Machine-learning estimates, not calculations

crystal & functional & remark & work of interfacial separation [J/m2] \\
\hline
Co$_{2}$MnGa(111)/InGaO$_{3}$(0001) stack & ML-estimated r²SCAN+rVV10 & this method failed a lab check: work of separation & 2.48 \\